Formula, Theory, Remark, Hole barrier from KNbO3 into BiAlO3 [eV]
KNbO3/BiAlO3 on SrTiO3(001), an ML model of a dielectric-dependent hybrid+SOC, this method failed a lab check, -0.6